ML estimates for real and hypothetical materials:

In6Ga7SbP14 in R3
functional: ML-r²SCAN
predicted Eg^dir: 0.81 eV